Q: What does ML-DFT (r2SCAN) give for trigonal Ta₆CN₂ in P312?
A: The predicted band gap is 0.00 eV.

Task: estimate the ML-r2SCAN+rVV10 result for Ti₀.₅₂Bi₀.₄₈Ox glass (remark: a learned potential made the glass).
Answer: Young's modulus 78 GPa

Task: estimate the ML-r2SCAN+rVV10 result for trigonal LiYCd₂Te₄ in P3m1.
Answer: energy of formation -0.97 eV/atom

Q: What does ML-r2SCAN+D3 give for amorphous As40Ga11Si38Se11 (remark: a learned potential made the glass)?
A: The predicted gap without tail states is 1.65 eV.

Q: What does ML-DFT (r2SCAN) give for tetragonal SrMnCuAs₂ in I4̄m2?
A: The predicted band gap is 0.00 eV.

Task: estimate the ML-DFT (r2SCAN) result for Y2Au2Mg3 in C2/m.
Answer: bulk modulus 67 GPa

Q: What does ML-HSE06 with spin-orbit coupling where it matters give for ZnGaPTe in R3m (carriers: both)?
A: The mean electron mass is 0.124 m_e.

Q: What does ML-r2SCAN+rVV10 give for a CoAl (110)/VB (111) stack (remark: this method failed a lab check)?
A: The work of separation is 4.37 J/m².